Machine-learned estimates follow: all values approximate what the named method would give, and none is a calculation or measurement. Some random noise has been added.

If ML-estimated r2SCAN is used for Cu<sub>3</sub>Au(111)/IrO<sub>2</sub>(101) (rutile structure) with 0.62 ML of Cr between film and substrate (remark: not checked against measurements), the resulting relaxed film-substrate work of separation is 2.29 J/m2.
The table lists the ML-estimated HSE06 sequential binding energy (energy with which the preformed neutral cluster holds one further neutral interstitial) for interstitial W held at a vacancy with two Sb on neighbouring lattice sites in Ge as 2.07 eV.
[ML-estimated HSE06] The interstitial detachment energy (cost of moving the added interstitial far from the cluster, all species neutral) for Mn at an interstitial site attached to a vacant site bordered by three P in substitutional positions in α-germanium is about 4.1 eV.
Checked the ML-estimated HSE06 trap binding energy (last interstitial only, all species neutral, positive if trapped) for an interstitial W atom held at a complex of one vacancy and three As on adjoining lattice sites in diamond-cubic Ge (Fd-3m) and got 2.44 eV.
With ML-estimated HSE06, the association energy for neutral defects (positive if bound) for the complex formed by a Zr-on-Ge substitution and an interstitial Hf atom in zinc-blende Si0.5Ge0.5 (F-43m, chemically ordered alloy) is 2.0 eV.
ML-estimated r2SCAN relaxed work of separation (impurity left on the energetically preferred surface) for the Pt(001)/KCl(110) (rock salt structure) stack with C at 0.44 monolayer coverage between the layers (remark: not checked against measurements): about 0.2 J/m2.
ML-estimated r2SCAN | interstitial Ru at the plane of contact between HfGe<sub>2</sub> (C49) and Si(100) (remark: an idealized interface) | segregation energy per atom (most stable interface position minus a position inside the semiconductor) | -1.8 eV
Note on Li on Ge's site next to interstitial Sc in zinc-blende SiGe (F-43m, an ordered alloy): binding energy (positive if they attract) (between neutral defects) with ML-estimated HSE06 is 2.9 eV.
For the Lu<sub>3</sub>Si<sub>5</sub>/Si(111) interface with the Zr interstitial (remark: an idealized interface), ML-estimated r2SCAN gives the dopant segregation energy as -1.0 eV.
Question: For LaScO<sub>3</sub>(010) (orthorhombic perovskite structure) coated with Nb(110), with 12.2 F atoms per square nanometre at the boundary (remark: not checked against measurements), what is the work of separation (relaxed, with the impurity staying on whichever surface gives the lower energy) in ML-estimated r2SCAN? Answer: about 0.9 J/m2.
Estimated pair binding energy for neutral pair from neutral constituents (positive if bound) for a pair made of an interstitial Fe atom and a Ta dopant on a Si site (Fe(i)–Ta(Si)) in zincblende SiGe (atomically ordered alloy) (ML-estimated HSE06): 2.1 eV.
The ML-estimated r2SCAN functional places the segregation energy for substitutional Te at the interface between WGe<sub>2</sub> and Si(110) (remark: an idealized interface) at -1.58 eV.
